- AuGa/Ge(111) interface: ML-r2SCAN with HSE06 band edges (remark: this method failed a lab check) n-SBH 0.70 eV
- PtGe2 on H-terminated diamond(111): ML-r2SCAN with HSE06 band edges (remark: this method failed a lab check) n-SBH 4.83 eV
- Ca2In/InGaAs2(001) interface: ML-r2SCAN with HSE06 band edges (remark: this method failed a lab check) n-SBH -0.43 eV
- LaPt2 on diamond(001): ML-r2SCAN with HSE06 band edges (remark: this method failed a lab check) n-SBH 4.21 eV
- Ti2Ga3/InGaP2(110) interface: ML-r2SCAN with HSE06 band edges (remark: this method failed a lab check) n-SBH 0.74 eV
- TiRu/Si(110) interface, with Ti segregation: ML-r2SCAN with HSE06 band edges (remark: this method failed a lab check) n-SBH 0.43 eV
- Ni2In on AlGaSb2(110): ML-r2SCAN with HSE06 band edges (remark: this method failed a lab check) n-SBH 0.45 eV
- Nb3Ir/AlN(0001) interface: ML-r2SCAN with HSE06 band edges (remark: this method failed a lab check) n-SBH 2.68 eV
- Sc3In/Cd2SeTe(001) interface: ML-r2SCAN with HSE06 band edges (remark: this method failed a lab check) n-SBH -0.24 eV
- Hf on 4H-SiC(000-1): ML-r2SCAN with HSE06 band edges (remark: this method failed a lab check) n-SBH 0.74 eV
- Cu2As/Si(110) interface, with Se segregation: ML-r2SCAN with HSE06 band edges (remark: this method failed a lab check) n-SBH 0.34 eV
- RhSi/InAlAs2(001) interface: ML-r2SCAN with HSE06 band edges (remark: this method failed a lab check) n-SBH 0.61 eV
- TaRu/Ga2AsSb(001) interface: ML-r2SCAN with HSE06 band edges (remark: this method failed a lab check) n-SBH 0.13 eV
- La3Se4/ZnO(0001) interface: ML-r2SCAN with HSE06 band edges (remark: this method failed a lab check) n-SBH -0.82 eV
- ScPt/InAlAs2(110) interface: ML-r2SCAN with HSE06 band edges (remark: this method failed a lab check) n-SBH 0.39 eV
- ScIn3/BAs(001) interface: ML-r2SCAN with HSE06 band edges (remark: this method failed a lab check) n-SBH 1.01 eV
- Hf2Au/3C-SiC(110) interface: ML-r2SCAN with HSE06 band edges (remark: this method failed a lab check) n-SBH 0.40 eV
- Be5Au/AlN(0001) interface: ML-r2SCAN with HSE06 band edges (remark: this method failed a lab check) n-SBH 2.67 eV
- NbH2/AlGaAs2(001) interface: ML-r2SCAN with HSE06 band edges (remark: this method failed a lab check) n-SBH 0.83 eV
- Pt3Te4/Ge(110) interface: ML-r2SCAN with HSE06 band edges (remark: this method failed a lab check) n-SBH 0.70 eV
- Er5Si3/Si(001) interface, with Er segregation: ML-r2SCAN with HSE06 band edges (remark: this method failed a lab check; 4f levels left out) n-SBH 0.19 eV
- Pt3In/Si(111) interface, with Y segregation: ML-r2SCAN with HSE06 band edges (remark: this method failed a lab check) n-SBH 0.60 eV
- TaRu/diamond(111) interface: ML-r2SCAN with HSE06 band edges (remark: this method failed a lab check) n-SBH 4.18 eV
- TaB2 on β-Ga2O3(010): ML-r2SCAN with HSE06 band edges (remark: this method failed a lab check) n-SBH 0.32 eV
- ReO3/Ge(110) interface: ML-r2SCAN with HSE06 band edges (remark: this method failed a lab check) n-SBH 0.50 eV
- WB2/AlN(0001) interface: ML-r2SCAN with HSE06 band edges (remark: this method failed a lab check) n-SBH 2.88 eV
- Y5Si3 on AlAs(110): ML-r2SCAN with HSE06 band edges (remark: this method failed a lab check) n-SBH 0.56 eV
- NiAs2/CdS(000-1) interface: ML-r2SCAN with HSE06 band edges (remark: this method failed a lab check) n-SBH 0.66 eV
- CuAl/InGaAs2(001) interface: ML-r2SCAN with HSE06 band edges (remark: this method failed a lab check) n-SBH -0.14 eV
- VNi3/Si(001) interface: ML-r2SCAN with HSE06 band edges (remark: this method failed a lab check) n-SBH 0.55 eV
- TiS/SiGe(001) interface: ML-r2SCAN with HSE06 band edges (remark: this method failed a lab check) n-SBH 0.68 eV
- ScIr on Si(001), with segregated Pt: ML-r2SCAN with HSE06 band edges (remark: this method failed a lab check) n-SBH 0.34 eV